Estimated by a model fitted to DFT

Compound, Functional, Remark, W_sep [J/m^2]
titanium disilicide (010) [Cmcm]/boron phosphate (100) interface, surrogate r2SCAN+rVV10, this method failed a lab check: work of separation, 0.8
Cu₂SnTe₃(010)/cubic tantalum nitride (100) interface, surrogate r2SCAN+rVV10, -, 1